Estimates, from a fitted model

ML-estimated stiffness coefficient C11 [gigapascals]
NdAlRh is 131
Ag₀.₉₉Na₀.₀₁F is 90
Tl₃HgF₁₀ is 71
Cs4Ba3H10 is 33.8
Ba₃MgTa₈O₂₄ is 246
Ta₅PAl₂ is 351
Be₂GeTe₄ is 64
MgNb₂Pb₃S₉ is 65
CaW₂ [Fd3̄m] is 212
HfIr₆Ni₂P₂₇Rb₃ is 218
LaSn₁₂Ir₄ is 167
RbCdI3 is 25.2
MnH₂ (manganese dihydride) is 134
Si₅Te₇ is 32.0
Y₂Sc is 81
Mg(ClO₃)₂ is 57
Al₂.₇₃Y₀.₁O₄ is 438
Ge₃Bi₂Se₉ is 53
MnSnGe2 is 120
NaCaF₃ is 118
Rb2AgBiCl6 is 43.1
La₅P₃ is 115
Sr₃ZnNb₂O₉ (strontium zinc niobate) is 238
TaNbTe is 187